Properties predicted by machine learning for materials that may not exist (not calculations)

With ML-r²SCAN, we obtain for ScZn₃ (Pnma) a product of resistivity and electron mean free path along the most favourable axis of 13.3 ×10⁻¹⁶ Ω m².
With ML-r²SCAN, we obtain for Ti₆FeCo₂ (P-62m) a product of resistivity and electron mean free path along the most favourable axis of 10.1 ×10⁻¹⁶ Ω m².
Calculations on Y4PtGe3 (Pmm2) with ML-r²SCAN yield a product of resistivity and electron mean free path along the most favourable axis of 14.5 ×10⁻¹⁶ Ω m².
Calculations on Ta₂PdSe₄S₂ (C2/m) with ML-r2SCAN+rVV10 yield a product of resistivity and electron mean free path along the most favourable axis of 29.3 ×10⁻¹⁶ Ω m².
With ML-r²SCAN, we obtain for Ti₅MgGa₂ (I4/mcm) a product of resistivity and electron mean free path along the most favourable axis of 22.9 ×10⁻¹⁶ Ω m².
With ML-r²SCAN, we obtain for Ti2Pd9Au (P4/mmm) a product of resistivity and electron mean free path along the most favourable axis of 13.4 ×10⁻¹⁶ Ω m².
Calculations on Fe₄PdY (P4/mcc) with ML-r²SCAN yield a product of resistivity and electron mean free path along the most favourable axis of 14.3 ×10⁻¹⁶ Ω m².
With ML-r²SCAN, we obtain for Zr₃MoMn₈ (R3m) a product of resistivity and electron mean free path along the most favourable axis of 26.0 ×10⁻¹⁶ Ω m².
Calculations on Sc₂Al₂CoRu (R-3m) with ML-r²SCAN yield a product of resistivity and electron mean free path along the most favourable axis of 16.2 ×10⁻¹⁶ Ω m².
With ML-r²SCAN, we obtain for Y₈Al₂Si (C2/m) a product of resistivity and electron mean free path along the most favourable axis of 30.1 ×10⁻¹⁶ Ω m².
With ML-r²SCAN, we obtain for Sc2Rh5InB2 (P4/mbm) a product of resistivity and electron mean free path along the most favourable axis of 17.1 ×10⁻¹⁶ Ω m².
Calculations on Co₃C₂ (P-31c) with ML-r²SCAN yield a product of resistivity and electron mean free path along the most favourable axis of 14.7 ×10⁻¹⁶ Ω m².
With ML-r²SCAN, we obtain for FeHfGa₂ (Cmmm) a product of resistivity and electron mean free path along the most favourable axis of 17.7 ×10⁻¹⁶ Ω m².
With ML-r²SCAN, we obtain for Cr₄CoIrPt₂ (Pmmn) a product of resistivity and electron mean free path along the most favourable axis of 11.1 ×10⁻¹⁶ Ω m².
With ML-r²SCAN, we obtain for Pd₅Ti₄Ge₄ (I4/m) a product of resistivity and electron mean free path along the most favourable axis of 20.2 ×10⁻¹⁶ Ω m².
With ML-r²SCAN, we obtain for CoNi2AgC (P4/mmm) a product of resistivity and electron mean free path along the most favourable axis of 19.4 ×10⁻¹⁶ Ω m².